a-As16Ge19S44Se21
functional: an ML model of a learned potential
volumetric mass density: 3.10 g cm⁻³

V5GeTe6Rh in P-3m1
functional: ML-r²SCAN, quasi-harmonic to first order
α_V/3 at 300 K (r2SCAN): 15.6 ppm/°C

Cmc2_1 MoP2 (010)/P4/nmm BiOI (001) stack
functional: ML-r²SCAN+rVV10
remark: this method failed a lab check
interfacial work of separation: 0.25 J/m^2

Rb5NaO2Se in P4/mmm
functional: ML-r2SCAN meta-GGA
optical permittivity ε_opt: 3.15

I4_1/amd GdVO4 (110)/P3_221 SiO2 (01-11) stack, lattice match 3
functional: ML-r²SCAN+rVV10
remark: this method failed a lab check
interfacial work of separation: 1.79 J/m^2

Gd7CoSc8O16 in I4/m
functional: ML-r2SCAN meta-GGA
elastic shear modulus: 67 GPa

Ga3Te2S in P-3m1, neutral vacant S site (Va_S), S-rich
functional: ML-r²SCAN+rVV10
defect formation enthalpy ΔH_f: 2.84 eV

crystalline PtRu on amorphous ZrO2 with 4.5 O/nm² between them
functional: ML-r2SCAN meta-GGA
remark: a learned potential made the glass; this method failed a lab check
effective work function of the metal on the dielectric: 5.51 eV

In11S16 in P-4m2
functional: ML-HSE06 hybrid DFT
predicted energy band gap: 0.00 eV

Ca8LaCeNi3 in I4/mmm, (312) surface
functional: ML-r²SCAN+rVV10
surface energy γ: 0.67 J/m^2

Lu5Tl3 in I4/mcm, (100) surface
functional: ML-r2SCAN meta-GGA
work function φ: 3.47 eV

K2MgBr4 in Cmmm
functional: ML-HSE06 hybrid DFT
predicted energy band gap: 5.30 eV

I4/mcm CuAl2 (110)/P6_3/mmc Li3P (0001) interface
functional: ML-r²SCAN+rVV10 with HSE06 band edges
remark: this method failed a lab check
electron barrier height: 0.11 eV

Zr15WO9N16 in Cm
functional: ML-HSE06 hybrid DFT
predicted energy band gap: 2.88 eV

YLaO3 in R-3c
functional: ML-r²SCAN+U
orientation-averaged linear expansion coefficient α(300 K): 7.2 ppm/°C

baddeleyite-type LuOF, Cl replacing O (Cl_O)
functional: ML-r²SCAN with HSE06 band edges
remark: further charges may be stable
(+1/0) level relative to the valence band maximum: 5.58 eV

film of NbSn2 on diamond (111)
functional: ML-r²SCAN with HSE06 band edges
remark: this method failed a lab check
electron barrier height: 4.02 eV

Rb2BaAlAg5Au8 in P3m1
functional: ML-r2SCAN meta-GGA
elastic shear modulus: 18.1 GPa

Sr2Ca(BO3)2 (20-1) in C2/m, from the bulk band edges
functional: ML-r2SCAN meta-GGA
IP: 6.02 eV

CaZn(OH)4·H2O in P-1
functional: ML-r2SCAN meta-GGA
hole eff. mass: 7.8 m_e

crystalline Rh/a-ZrO2 gate stack
functional: ML-r2SCAN meta-GGA
remark: a learned potential made the glass; this method failed a lab check
effective work function of the metal on the dielectric: 4.87 eV

MgSe0.75Te0.25/AlAs0.0625Sb0.9375 on GaSb(110)
functional: ML-HSE06 with spin–orbit coupling
remark: this method failed a lab check
CBO (AlAs0.0625Sb0.9375 relative to MgSe0.75Te0.25): 0.35 eV

Ba5Zn2N6 in C2/c
functional: ML-HSE06 hybrid DFT
predicted energy band gap: 0.56 eV

RhAsO4 (132) in Cmcm
functional: ML-RPBE
NH3 adsorption energy using the revised PBE functional of Hammer, Hansen and Nørskov: -1.85 eV